* La3CeO6 (10-14) in R-3, rhombohedral, from the bulk band edges: ML-HSE06 ionization potential 3.0 eV
* CsTaO3 in P4mm, tetragonal, oxygen self-interstitial: ML-r2SCAN with HSE06 band edges (remark: further charges may be stable) transition level above valence band (+1/0) 1.0 eV
* Zr7Ti8Cu3Ni2 in P4/mmm, tetragonal: ML-r²SCAN formation energy -0.1 eV/atom
* interface of InGaAs (In fraction 0.5) with InGaP (In fraction 0.5), pseudomorphic on InP(001): ML-HSE06 with spin–orbit coupling (remark: this method failed a lab check) hole barrier from the first layer into the second 0.3 eV
* YSiO3 (11-21) in P-31m, trigonal, from the bulk band edges: ML-HSE06 ionization potential 6.3 eV
* La4Co3NbO12 in P1, triclinic: ML-HSE06 predicted band gap 2.0 eV
* Sc3FeC4 on Si(111), with segregated Sn: ML-r2SCAN with HSE06 band edges (remark: this method failed a lab check) electron barrier 0.4 eV
* interface between a-Si0.8Ti0.2O1.22N0.52 and GaN: ML-r2SCAN with hybrid band edges (remark: a learned potential made the glass; this method failed a lab check) electron barrier 1.9 eV
* Ca12Hf5TiO24 in P-1, triclinic: ML-r²SCAN formation energy -3.5 eV/atom
* Sc2C(0001)/ilmenite-type CaSnO3(01-12) interface, coincidence cell 4: ML-r2SCAN+rVV10 (remark: this method failed a lab check) work of separation 3.5 J/m²
* LaYZnCdIn2Te6 in Pnma, orthorhombic: ML-DD-r2SCANH with spin-orbit coupling predicted band gap 1.2 eV
* AgC6F5 in Cmcm, orthorhombic, interstitial copper, at the defect's most favorable μ limit: ML-r2SCAN+rVV10 with HSE06 band edges (remark: further charges may be stable) formation energy with Fermi level in mid gap 2.9 eV
* Fm-3m BaO(100) on P21/c SrNb2O6(010): ML-r2SCAN+rVV10 with HSE06 band edges valence offset (film less substrate) 1.4 eV
* NaErO2 (0001) in R-3m, rhombohedral: ML-r²SCAN surface energy 0.9 J/m2
* Ba4MgTeO8 in Cmmm, neutral Ba vacancy, Ba-rich: ML-r²SCAN formation energy 8.6 eV
* 4H SiC(0001)A/Cu2O(111): ML-r2SCAN+rVV10 with HSE06 band edges valence offset (film less substrate) -0.1 eV
* ZrRu(100)/BaMoO4(001) interface: ML-r2SCAN+rVV10 (remark: this method failed a lab check) work of separation 1.9 J/m²
* NbVMoO7 in P21, monoclinic: ML-r2SCAN+U shear modulus 80 GPa
* Ba3Mg3Se2S4 in Cc: ML-r²SCAN hole mass 1.5 m_e
* HfZrTa2Sb2 in I4mm, tetragonal: ML-PBEsol bulk modulus 146 GPa
* YPt3(100) on top of SrZnO2(001): ML-r2SCAN+rVV10 with HSE06 band edges (remark: this method failed a lab check) electron barrier 0.8 eV
* Nb5Ru4Ge4 in I4/m, Nb and Ru on each other's sites, charge: 0: ML-r²SCAN energy to exchange two nearby atoms 0.7 eV
* ZrSnO4 in Cmmm, orthorhombic, interstitial zinc: an ML model of the study of a defect (r2SCAN, against HSE06's band edges) (remark: further charges may be stable) defect's formation energy in mid-gap, under the growth that favours it -0.1 eV
* monolayer PtS2 on Co(10-10): ML-r2SCAN+rVV10 unrelaxed work of separation 2.1 J/m²
* Y6Pd2Ca in P21/c, monoclinic: ML-r²SCAN plasma frequency 1.4 eV
* amorphous In0.76Si0.12Mg0.12O1.5: ML-r2SCAN+rVV10 (remark: a learned potential made the glass) formation energy -2.1 eV/atom
* LaNiHgBiAs2 in F-43m, cubic: ML-HSE06 predicted band gap 0.0 eV
* P4/mmm BaNb7O9(001) on R-3m RbHoS2(10-14): ML-r2SCAN+rVV10 with HSE06 band edges (remark: this method failed a lab check; 4f levels left out) electron barrier 1.0 eV
* K6OBr2Cl2 in C2/m, monoclinic: ML-r2SCAN+rVV10 bulk modulus 16 GPa
* interface of AlAsSb (Sb fraction 0.5625) with Zn0.125Cd0.8125Mg0.0625Se, pseudomorphic on InAs0.875P0.125(110): ML-HSE06 with spin–orbit coupling (remark: this method failed a lab check) hole barrier from the first layer into the second 1.1 eV
* PtBi on AlAs(001): ML-r2SCAN with HSE06 band edges (remark: this method failed a lab check) electron barrier 1.0 eV
* K(OLi)Cl in P212121, orthorhombic: ML-r²SCAN electron effective mass 2.0 m_e